# Machine-learning estimates for materials that may not exist

ML-DFT (r2SCAN) run on Y2Pd3ZnGe4 in P-4m2 finished: Drude plasma energy ħΩ_p = 4.81 eV
ML-hybrid DFT (HSE06) run on Bi2In3Y3Se3N8 in Pmc21, Sn_In (remark: further charges may be stable) finished: (0/+1) level relative to the valence band maximum = 1.24 eV